| crystal | symmetry | system | theory | remark | result |
|---|---|---|---|---|---|
| monoclinic Y-Hf compound YHf7 | C2/m | - | ML-DFT-r2SCAN | - | interband ε2 (5 eV) 6.82 |
| monoclinic Ta4Al7Ga6CuC6 | C2/c | - | ML-DFT-r2SCAN | - | resistivity times mean free path 25.0 ×10⁻¹⁶ Ω m² |
| rhombohedral lanthanum magnesium rhodium silicide (LaMgRhSi2) | R3m | - | ML-DFT-r2SCAN | - | interband ε2 (0.75 eV) 29.8 |
| cubic Sc-Pd-Sn compound Sc4Pd3Sn | Im-3m | - | ML-DFT-r2SCAN | - | rms Fermi velocity 4.96 ×10⁵ m/s |
| monoclinic Ca-Mg-Pt compound Ca3Mg7Pt4 | C2/m | - | ML-DFT-r2SCAN | - | cohesive energy 3.62 eV/atom |
| TiNbVNi9 | P4/mmm | - | ML-DFT-r2SCAN | - | states at Fermi level 0.64 per eV per atom |
| tetragonal barium manganese zinc phosphide (BaMnZnP) | P4/nmm | - | ML-r2SCAN+rVV10 | - | resistivity times mean free path along worst axis 92 ×10⁻¹⁶ Ω m² |
| monoclinic Ta-Pa-Mo compound Ta2Pa3Mo2 | C2/m | - | ML-DFT-r2SCAN | - | mean sound speed 2.01 km/s |
| monoclinic Cs2Na9LiIr6O18 | C2/m | - | ML-DFT-r2SCAN | - | mean interband ε2 from 800 to 2500 nm 5.8 |
| triclinic nickel vanadium oxide (NiV11O18) | P1 | 300 K | ML-r2SCAN+U | - | lattice thermal conductivity 11.3 W/(m K) |
| NbZn3 contact on Ge(100) | - | - | ML-r2SCAN with HSE06 band edges | this method failed a lab check | hole barrier 0.09 eV |
| orthorhombic manganese platinum oxide (MnPtO4) | Cmmm | - | ML-r2SCAN+U | - | absorption of a small sphere in water (700 to 1350 nm) 2.77 μm²/μm³ |